Neural-network predictions for known or invented materials

ML-r2SCAN+rVV10 gives amorphous As19Sb12Se69 (remark: a learned potential made the glass) a Young's modulus of 15.6 GPa.

ML-r2SCAN on a learned potential's paths predicts that V(N) migration in Y3GeN4 [#221] (path: the easiest) has a migration energy ΔEm of 1.65 eV.

ML-DFT (r2SCAN) gives AlCaBaF7 [#14] a r2SCAN-calculated ε_inf of 2.20.

ML-r2SCAN+rVV10 with HSE06 band edges gives TlBr(110) [Pm-3m]/BiGaO3(001) [Pcca] a valence band step from BiGaO3 to TlBr of 0.80 eV.

ML-r2SCAN with hybrid band edges gives amorphous InTaO4 on 4H-SiC (remark: a learned potential made the glass; this method failed a lab check) an electron barrier height of -0.61 eV.

ML-DFT (r2SCAN) gives LiGaTi2O6 [C2/m] an εs of 25.9.

ML-hybrid DFT (HSE06) gives Sn2(OH)2Li6·5H2O [#15] a predicted electronic band gap of 4.51 eV.

ML-r2SCAN+rVV10 gives ThNBr (2L) (remark: this method failed a lab check) a W_sep of 0.368 J/m2.

ML-r2SCAN+rVV10 gives the BiPb2TlS4 (0001) surface [#166] an IP of 4.38 eV.

ML-DFT (r2SCAN) gives CaAg on InGaAs2(110) a specific interface energy γi of -1.10 J/m2.

ML-hybrid DFT (HSE06) gives Zn3BeGe21P3 [#164] a predicted electronic band gap of 0.24 eV.

ML-r2SCAN+rVV10 with HSE06 band edges predicts that AgMg(110) bonded to La-terminated La2SiO5(010) (X1 oxyorthosilicate type) has an n-type barrier height of 1.77 eV.

ML-r2SCAN+rVV10 gives PbKRbCl6 [#149] an effective mass of holes of 16.6 m_e.

ML-r2SCAN with hybrid band edges predicts that an AlGaAs2 channel with an amorphous Al0.7P0.3O1.8 dielectric (remark: a learned potential made the glass; this method failed a lab check) has an electron barrier height of 2.23 eV.

ML-r2SCAN with HSE06 band edges gives Cl on O's site in BaZnO2 [P3121] (in the growth that favours it most) (remark: further charges may be stable) a defect formation energy with EF halfway between the VBM and CBM of 1.06 eV.

ML-DFT (r2SCAN) predicts that RuZn2Al2TbO9 [#2] has an electron effective mass of 5.7 m_e.